At the ML-r2SCAN meta-GGA level, LiSnTaO5 in P21/c, monoclinic (at 300 K) shows a lattice thermal conductivity including grain-boundary scattering (100 nm grains) of 4.28 W/m·K. At the ML-r2SCAN meta-GGA level, CaC(BO3)2 in R-3, rhombohedral (at 300 K) shows a lattice thermal conductivity including grain-boundary scattering (100 nm grains) of 5.4 W/m·K. At the ML-r2SCAN meta-GGA level, LiCaB13H16 in P1 (at 300 K) shows a lattice thermal conductivity including grain-boundary scattering (100 nm grains) of 1.07 W/m·K. According to ML-r²SCAN+rVV10, Rb2CeMg6Be2Se11 in P-1, triclinic (at 300 K) has a lattice thermal conductivity including grain-boundary scattering (100 nm grains) of 0.91 W/m·K. At the ML-r2SCAN meta-GGA level, Li5AlS4 in Pmmn (at 300 K) shows a lattice thermal conductivity including grain-boundary scattering (100 nm grains) of 2.70 W/m·K. At the ML-r²SCAN+rVV10 level, Cd5Te4Se in R3m (at 300 K) shows a lattice thermal conductivity including grain-boundary scattering (100 nm grains) of 1.73 W/m·K. At the ML-r²SCAN+rVV10 level, KNdTe2 in R-3m, rhombohedral (at 300 K) shows a lattice thermal conductivity including grain-boundary scattering (100 nm grains) of 2.28 W/m·K. At the ML-r2SCAN meta-GGA level, Zn3SeO6 in R-3, rhombohedral (at 300 K) shows a lattice thermal conductivity including grain-boundary scattering (100 nm grains) of 3.03 W/m·K. According to ML-r2SCAN meta-GGA, VAg4Ge3F21 in P-1, triclinic (at 300 K) has a lattice thermal conductivity including grain-boundary scattering (100 nm grains) of 0.70 W/m·K. According to ML-r²SCAN+rVV10, ErSCl in R-3m, rhombohedral (at 300 K) has a lattice thermal conductivity including grain-boundary scattering (100 nm grains) of 3.29 W/m·K. According to ML-r2SCAN meta-GGA, Sr3RbSbO6 in R-3c (at 300 K) has a lattice thermal conductivity including grain-boundary scattering (100 nm grains) of 2.55 W/m·K. At the ML-r2SCAN meta-GGA level, Li4Y3BiSe8 in R-3m, rhombohedral (at 300 K) shows a lattice thermal conductivity including grain-boundary scattering (100 nm grains) of 1.15 W/m·K. According to ML-r2SCAN meta-GGA, Ag2Hg2SiS5 in P-4 (at 300 K) has a lattice thermal conductivity including grain-boundary scattering (100 nm grains) of 0.338 W/m·K. At the ML-r2SCAN meta-GGA level, MgGeP7Br in Cm, monoclinic (at 300 K) shows a lattice thermal conductivity including grain-boundary scattering (100 nm grains) of 3.07 W/m·K. According to ML-r2SCAN meta-GGA, Sr5Au2O8 in I4/mmm, tetragonal (at 300 K) has a lattice thermal conductivity including grain-boundary scattering (100 nm grains) of 3.60 W/m·K. At the ML-r²SCAN+U+rVV10 level, RaSiO3 in P212121 (at 300 K) shows a lattice thermal conductivity including grain-boundary scattering (100 nm grains) of 1.12 W/m·K. According to ML-r2SCAN meta-GGA, Sc2Mo3O12 in C2/c, monoclinic (at 300 K) has a lattice thermal conductivity including grain-boundary scattering (100 nm grains) of 1.53 W/m·K. According to ML-r²SCAN+rVV10, CaBiAgTe3 in P21/m, monoclinic (at 300 K) has a lattice thermal conductivity including grain-boundary scattering (100 nm grains) of 0.59 W/m·K. According to ML-r2SCAN meta-GGA, Eu2GeO5 in Pnma, orthorhombic (at 300 K) has a lattice thermal conductivity including grain-boundary scattering (100 nm grains) of 3.44 W/m·K. According to ML-r²SCAN+U, ScWO4 in Cmmm, orthorhombic (at 300 K) has a lattice thermal conductivity including grain-boundary scattering (100 nm grains) of 13.1 W/m·K. At the ML-r²SCAN+rVV10 level, RbIn9As8Te2 in R3, rhombohedral (at 300 K) shows a lattice thermal conductivity including grain-boundary scattering (100 nm grains) of 1.68 W/m·K. According to ML-r2SCAN meta-GGA, Cu3Ge2Bi4S9O2 in R3, rhombohedral (at 300 K) has a lattice thermal conductivity including grain-boundary scattering (100 nm grains) of 0.60 W/m·K. According to ML-r2SCAN meta-GGA, Ra2PtH6 in Cmce, orthorhombic (at 300 K) has a lattice thermal conductivity including grain-boundary scattering (100 nm grains) of 1.75 W/m·K. According to ML-r2SCAN meta-GGA, Sc4B6O15 in R3, rhombohedral (at 300 K) has a lattice thermal conductivity including grain-boundary scattering (100 nm grains) of 3.31 W/m·K. At the ML-r2SCAN meta-GGA level, Mg2CoH5 in R3, rhombohedral (at 300 K) shows a lattice thermal conductivity including grain-boundary scattering (100 nm grains) of 5.0 W/m·K. At the ML-r2SCAN meta-GGA level, alpha-BaCaAlF7 (at 300 K) shows a lattice thermal conductivity including grain-boundary scattering (100 nm grains) of 1.27 W/m·K. At the ML-r2SCAN meta-GGA level, LiBH4 in P-421m (at 300 K) shows a lattice thermal conductivity including grain-boundary scattering (100 nm grains) of 2.13 W/m·K. At the ML-r2SCAN meta-GGA level, MgB4O6F2 in P-1, triclinic (at 300 K) shows a lattice thermal conductivity including grain-boundary scattering (100 nm grains) of 2.77 W/m·K. At the ML-r2SCAN meta-GGA level, Ag2ScAlS4 in P-3m1, trigonal (at 300 K) shows a lattice thermal conductivity including grain-boundary scattering (100 nm grains) of 2.85 W/m·K. According to ML-r2SCAN meta-GGA, In3Al5HfO14 in P21, monoclinic (at 300 K) has a lattice thermal conductivity including grain-boundary scattering (100 nm grains) of 3.25 W/m·K. According to ML-r²SCAN+rVV10, Ba2MnTeS2 in Pnma (at 300 K) has a lattice thermal conductivity including grain-boundary scattering (100 nm grains) of 1.35 W/m·K. According to ML-r²SCAN+rVV10, YBiS3 in P21/m (at 300 K) has a lattice thermal conductivity including grain-boundary scattering (100 nm grains) of 2.17 W/m·K.